Surrogate-model predictions

Cs2TeBr6(111) covered by SiS2(010) by surrogate r2SCAN+rVV10 -> separation work 0.16 J m⁻²
P6/mmm LaGa2(0001) on Fd-3m LiZn(111) by surrogate r2SCAN+rVV10 -> separation work 2.16 J m⁻²
rhombohedral LaAlO3(0001) covered by Pt3Si(110) by surrogate r2SCAN+rVV10 (remark: this method failed a lab check: work of separation) -> separation work 1.46 J m⁻²
I4/mcm Cr5B3(101) on P63/mmc Hf(10-10) by surrogate r2SCAN+rVV10 -> separation work 5.69 J m⁻²
HfGeO4(001) covered by MoGe2(100) by surrogate r2SCAN+rVV10 (remark: this method failed a lab check: work of separation) -> separation work 0.66 J m⁻²
CuS(0001) covered by FeNi3(111) by surrogate r2SCAN+rVV10 -> separation work 2.51 J m⁻²
Pm-3m HfRu(110) on I4/mmm SrGa4(112) by surrogate r2SCAN+rVV10 -> separation work 2.66 J m⁻²
Cu3Au(110) covered by Li(110) by surrogate r2SCAN+rVV10 -> separation work 2.46 J m⁻²
SrZnF4(112) covered by Pt3Ge2(100) by surrogate r2SCAN+rVV10 (remark: this method failed a lab check: work of separation) -> separation work 0.86 J m⁻²
Fm-3m Co(111) on P42/mnm SnO2(101) by surrogate r2SCAN+rVV10 (remark: this method failed a lab check: work of separation) -> separation work 2.35 J m⁻²
cubic PbTiO3(110) covered by Co2FeAl(100) by surrogate r2SCAN+rVV10 (remark: this method failed a lab check: work of separation) -> separation work 1.96 J m⁻²
tetragonal GeO2(110) covered by Y5Ge3(10-10) by surrogate r2SCAN+rVV10 (remark: this method failed a lab check: work of separation) -> separation work 2.76 J m⁻²
BAs(100) covered by TbZn(100) by surrogate r2SCAN+rVV10 (remark: this method failed a lab check: work of separation) -> separation work 3.13 J m⁻²
P4/mmm CuAu(001) on Immm K2PtS2(001) by surrogate r2SCAN+rVV10 (remark: this method failed a lab check: work of separation) -> separation work 0.46 J m⁻²
TaMoN(001) covered by Ca(111) by surrogate r2SCAN+rVV10 -> separation work 1.38 J m⁻²
Fd-3m C(111) on P-3m1 Mg3Sb2(0001) by surrogate r2SCAN+rVV10 -> separation work 2.43 J m⁻²